Estimates for ideal, clean interfaces

| crystal | theory | remark | result |
|---|---|---|---|
| trigonal SiO2(01-11)/orthorhombic BiTaO4(110) interface | ML-estimated r²SCAN+rVV10 | - | interface separation energy 1.84 J/m2 |
| cubic LaPt2(111)/orthorhombic GeSe(100) interface | ML-estimated r²SCAN+rVV10 | this method failed a lab check: work of separation | interface separation energy 1.73 J/m2 |
| cubic LaMg(100)/cubic BP(110) interface | ML-estimated r²SCAN+rVV10 | this method failed a lab check: work of separation | interface separation energy 2.33 J/m2 |
| cubic LaTe(100)/cubic LaSn3(110) interface | ML-estimated r²SCAN+rVV10 | - | interface separation energy 1.13 J/m2 |
| Ba(110) on Ti-ended Ti2AlN(0001) (211 MAX structure) | ML-estimated r²SCAN+rVV10 | this method has passed no lab check, and failed one on pairs that react | work of interfacial separation per unit area 2.02 J/m2 |
| rhombohedral CdCN2(01-12)/orthorhombic Zn2PN3(100) interface | ML-estimated r²SCAN+rVV10 | - | interface separation energy 0.84 J/m2 |
| cubic Au(110)/cubic YP(100) interface | ML-estimated r²SCAN+rVV10 | - | interface separation energy 1.62 J/m2 |
| La(111) on Al-ended Ti2AlN(0001) (211 MAX structure) | ML-estimated r²SCAN+rVV10 | this method has passed no lab check, and failed one on pairs that react | work of interfacial separation per unit area 2.35 J/m2 |
| cubic LaH2(111)/W(111) [Pm-3n] interface | ML-estimated r²SCAN+rVV10 | - | interface separation energy 3.17 J/m2 |
| tetragonal Ti2N(110)/rhombohedral ZnSnO3(11-20) interface | ML-estimated r²SCAN+rVV10 | this method failed a lab check: work of separation | interface separation energy 4.34 J/m2 |
| orthorhombic ScAlO3(001)/orthorhombic TlI(010) interface | ML-estimated r²SCAN+rVV10 | - | interface separation energy 0.52 J/m2 |
| cubic LiZnN(110)/orthorhombic GeAsSe(001) interface | ML-estimated r²SCAN+rVV10 | - | interface separation energy 0.48 J/m2 |
| GaSe(0001) [P-6m2]/orthorhombic InOF(100) interface | ML-estimated r²SCAN+rVV10 | - | interface separation energy 0.38 J/m2 |
| orthorhombic PtGe2(010)/cubic LaZn(110) interface | ML-estimated r²SCAN+rVV10 | - | interface separation energy 2.41 J/m2 |
| orthorhombic Rh2O3(100)/orthorhombic Sr2Si(001) interface | ML-estimated r²SCAN+rVV10 | - | interface separation energy 2.58 J/m2 |
| Pm-3m TbMg(100) on Fm-3m DyH2(111) | ML-estimated r²SCAN+rVV10 | - | interface separation energy 1.5 J/m2 |
| cubic HfMo2(100)/monoclinic Ni3Sn4(20-1) interface | ML-estimated r²SCAN+rVV10 | - | interface separation energy 3.8 J/m2 |
| orthorhombic RuB2(001)/tetragonal TaAs(001) interface | ML-estimated r²SCAN+rVV10 | - | interface separation energy 4.61 J/m2 |
| I41/amd Sn(101) on Pnma Ca3AsN(110) | ML-estimated r²SCAN+rVV10 | this method failed a lab check: work of separation | interface separation energy 1.18 J/m2 |
| orthorhombic Cu3Al(100)/cubic Mo(110) interface | ML-estimated r²SCAN+rVV10 | - | interface separation energy 4.05 J/m2 |
| Pm-3m LaMg(100) on I4/mmm Th2N2Te(102) | ML-estimated r²SCAN+rVV10 | this method failed a lab check: work of separation | interface separation energy 1.37 J/m2 |
| Fd-3m YPt2(111) on Fm-3m Ca(100) | ML-estimated r²SCAN+rVV10 | - | interface separation energy 2.5 J/m2 |
| tetragonal Cr5B3(101)/orthorhombic Bi2GeO5(100) interface | ML-estimated r²SCAN+rVV10 | this method failed a lab check: work of separation | interface separation energy 3.45 J/m2 |
| P63/mmc Zr(10-10) on Fm-3m Pt(100) | ML-estimated r²SCAN+rVV10 | - | interface separation energy 6.32 J/m2 |